These notes report only estimates from a machine-learned model of what the named methods would give, not calculations or measurements. Some random noise has been added.

For the Cu(001)/Al2O3(0001) (corundum structure) interface after the addition of Al at 10.2 atoms per nm² (remark: this method failed a lab check: a work of adhesion's change between two substrates), surrogate r2SCAN+rVV10 gives the relaxed work of adhesion as 1.33 J/m2.
Here the work of adhesion (energy per area to part the interface into relaxed surfaces, leaving the impurity where the energy is lower) for an interface holding H at 1.50 monolayer coverage between Ca(001) and Ga2O3(100) (β-gallia structure) (remark: not checked against measurements) is given by surrogate r2SCAN as about 0.8 J/m2.
Based on surrogate r2SCAN, the relaxed work of separation (impurity left on the energetically preferred surface) for the Zn(0001)/rhombohedral trifluoride-type AlF3(01-12) interface with O at 10.4 atoms per nm² (remark: not checked against measurements) is estimated at 0.7 J/m².
The interfacial work of separation that surrogate r2SCAN+rVV10 assigns to In2O3(0001) (corundum structure) covered first with an amount of Mg equivalent to 0.62 ML and then with Ir(111) (remark: this method failed a lab check: a work of adhesion's change between two substrates) is 2.43 J/m².
For the Bi(0001)-on-CuAl2-type Ta2Si(101) interface carrying 10.6 atoms/nm² of H (remark: not checked against measurements), the surrogate r2SCAN work of separation after relaxation is 0.4 J/m².
In the case of the K(110)/Hf-ended aluminium diboride-type HfB2(0001) boundary decorated with an amount of H equivalent to 2.00 ML (remark: this method has passed no lab check, and failed one on pairs that react), the relaxed film-substrate work of separation from surrogate r2SCAN+rVV10 is 0.43 J/m².
With exchange and correlation described by surrogate r2SCAN, the interfacial work of separation for an interface holding 6.7e14 atoms/cm² of B between TiAl(101) and tetragonal zirconia-type HfO2(101) (remark: not checked against measurements) is 1.0 J/m2.
